Predictions of a model fitted to DFT (not simulated directly).

Ca2NiPoO6 [P21/c] / ML-r2SCAN+U / electron effective mass: 0.70 m₀
PaO(BO₃) [#51] / ML-r2SCAN+rVV10 / electron effective mass: 14.9 m₀
C₄H₁₂Cl₃N₄O₂Ir [#2] / ML-r2SCAN+rVV10 / electron effective mass: 6.6 m₀
RePbBr₆ [#225] / ML-r2SCAN+U / electron effective mass: 2.9 m₀
IrO(OH) [#31] / ML-HSE06 with spin-orbit coupling where it matters, over all directions / electron effective mass: 0.90 m₀
Cs₂InBi [#110] / ML-r2SCAN+rVV10 / electron effective mass: 0.50 m₀
Y5Sc7Ag12S24 [P-1] / ML-DFT-r2SCAN / electron effective mass: 1.63 m₀
Sr₂ZnO₂(SeO₄) [#19] / ML-DFT-r2SCAN / electron effective mass: 0.49 m₀
KAuCaSe3 [Cmcm] / ML-r2SCAN+rVV10 / electron effective mass: 0.54 m₀
Cs₂SrI₄ [#11] / ML-r2SCAN+rVV10 / electron effective mass: 0.42 m₀
RbLaHgS₃ [#14] / ML-r2SCAN+rVV10 / electron effective mass: 0.46 m₀
KAlSn₅ [#152] / ML-r2SCAN+rVV10 / electron effective mass: 0.236 m₀
ZnGa₂HfS₆ [#1] / ML-r2SCAN+rVV10 / electron effective mass: 0.84 m₀
K₁₆NaTl₇Mo₈F₄₈ [#16] / ML-r2SCAN+U / electron effective mass: 1.26 m₀
ScSb3S6 [Immm] / ML-r2SCAN+rVV10 / electron effective mass: 0.45 m₀
strontium niobium oxynitride [#123] / ML-DFT-r2SCAN / electron effective mass: 0.32 m₀